formula; space group; case; method; remark; result
(10-14) Ba2HfP2N6 surface; R-3m; -; ML-DFT-r2SCAN; -; ionization potential (IP) 3.3 eV
a-ZrO2/largely disordered Ca3Ir interface; -; -; ML-DFT-r2SCAN; "a learned potential made the glass; this method failed a lab check"; effective work function (EWF) 3.5 eV
Rb5Ba8Ra2FeO13; P2_1; -; ML-r2SCAN+rVV10; -; estimated bandgap energy 0.2 eV
ScTa2O6; P2_1/c; -; ML-DFT-HSE06; without LO-TO splitting; highest optical phonon frequency at Γ 829 cm⁻¹
La6Bi3Sb7N4; Amm2; -; ML-r2SCAN+rVV10; -; bulk modulus B0 54 GPa
non-crystalline Zr0.54Ba0.46OxNy (N/(N+O) = 0.3); -; -; ML-DFT-r2SCAN; a learned potential made the glass; DC dielectric constant 19
Rb2TlBiF6; P2_1/c; -; ML-HSE06, on the structure from r2SCAN; -; high-frequency dielectric constant 2.5
V3Rh on Si(111), with segregated In; -; -; ML-r2SCAN with HSE06 band edges; this method failed a lab check; φBn 0.5 eV
a-HfSiO4/crystalline LaRu interface, interfacial oxygen 2 nm⁻²; -; -; ML-DFT-r2SCAN; "a learned potential made the glass; this method failed a lab check"; effective work function (EWF) 3.6 eV
MgHgSi2As4; I-4; point defect Mg_{Si}, at the chemical potential limit most favorable to the defect; ML-r2SCAN+rVV10 with HSE06 band edges; further charges may be stable; formation energy with the Fermi level at midgap 1.4 eV
Ga2SnF8; C2/m; -; ML-r2SCAN+U; -; bulk modulus B0 72 GPa
Na2AlCrO4; P2/m; point defect V_{O}⁰, under oxygen-rich conditions; ML-r2SCAN+U; -; energy of formation 6.4 eV